Estimates, from a fitted model

Actually the ML-estimated heat conductivity of AgH (silver hydride) is 0.0389 W/(cm K). Actually the ML-estimated heat conductivity of MgSiN2Yb0.005La0.015O0.03 is 0.135 W/(cm K).